Neither calculated nor measured, every value below is a machine-learned model's estimate of what the named method would find. Some random noise has been added.

For Sn(100) deposited over S at 7.0 atoms per nm² on GaN(10-10) (wurtzite structure) (remark: this method failed its lab check), we find the surrogate r2SCAN+rVV10 work of separation (relaxed separated slabs minus the joined interface, per unit area, with the impurity on its preferred side) to be 0.87 J/m2.
As for an interface holding 9.8 atoms of P per square nanometre between Cu3Au(111) and SrO(001) (rock salt structure) (remark: this method failed a lab check: a work of adhesion's change between two substrates), the work of adhesion (energy per area to part the interface into relaxed surfaces, leaving the impurity where the energy is lower) with surrogate r2SCAN+rVV10 comes out at 0.6 J/m2.
The surrogate r2SCAN+rVV10 data give the separation energy per unit area (after relaxation, impurity kept on the side that minimizes the energy) for an interface holding C at a coverage of 0.92 ML between Mg(0001) and Ti-ended Ti2AlN(0001) (211 MAX structure) (remark: this method has passed no lab check, and failed one on pairs that react) as 2.9 J/m².
Using surrogate r2SCAN+rVV10, we find that the relaxed work of separation for Sr(001) on BaO-ended cubic perovskite-type BaZrO3(001) with 1.94 ML of B trapped beneath the film (remark: this method failed a lab check: a work of adhesion's change between two substrates) is about 0.9 J/m².
Evaluating the relaxed separation work (lower of the values for leaving the impurity on the film or on the substrate) for the Au(111)/RuO2(101) (rutile structure) stack with 1.3e15 atoms/cm² of C between the layers (remark: not checked against measurements) with surrogate r2SCAN gives 0.58 J/m2.
Our surrogate r2SCAN estimate of the relaxed work of separation (impurity left on the energetically preferred surface) for Sr(001)/TiC(001) (rock salt structure) with an amount of N equivalent to 2.00 ML between film and substrate (remark: not checked against measurements) is 1.4 J/m2.
With the surrogate r2SCAN functional, the relaxed work of separation for rock salt-type TaN(001) covered first with S at a dose of 4.2e14 cm^-2 and then with Mo(110) (remark: not checked against measurements) works out to 1.3 J/m2.
The surrogate r2SCAN+rVV10 number for the relaxed separation energy per unit area of a layer of Mg(0001) on a substrate of rhombohedral oxyfluoride-type YOF(0001) with 5.8 atoms/nm² of Mg sandwiched between them (remark: this method failed a lab check: a work of adhesion's change between two substrates) is 0.5 J/m2.
The surrogate r2SCAN+rVV10 prediction for the relaxed work of adhesion of the CuZn(110)-on-TaN(001) (rock salt structure) interface carrying 12.1 Al atoms per square nanometre (remark: this method has passed no lab check, and failed one on pairs that react) is 2.5 J/m².
